Surrogate-model predictions

HZO (space group Pc), O-site As adjacent to Zr-site La, ordered arrangement of the alloy atoms by ML-estimated DFT-HSE06 (remark: shallow levels aren't counted) → (+2/+4) CTL above the VBM 1.92 eV
monoclinic hafnium dioxide, O-site As adjacent to Ni in an interstitial position by surrogate DFT-HSE06 (remark: shallow levels aren't counted) → (−3/−2) CTL above the VBM 5.56 eV